Rough figures, taken from calculations and perturbed at random

When the V_O-V_O complex in Hf0.5Zr0.5O2 in hafnia's polar orthorhombic form, with Hf and Zr in alternate (001) planes is calculated with approximate HSE06, the transition level below conduction band (+1/0) is 2.25 eV. We ran approximate HSE06 on O vacancy in bixbyite Y2O3 and found that its transition level below conduction band (0/-1) is -0.05 eV.